formula	space group	method	cohesive energy Ec [eV/atom]
Mg8Ni2Mo	C2/m	ML-r2SCAN	2.6
PrNi2Pt5Rh2	Fmm2	ML-r2SCAN	5.6